| Compound | Symmetry | Theory | Result |
|---|---|---|---|
| HfPd4Cu | F-43m | ML-r2SCAN | P(EF) -1 % |
| BaPd2F7 | #15 | ML-r2SCAN | width of the widest forbidden frequency range between phonon bands 37 cm⁻¹ |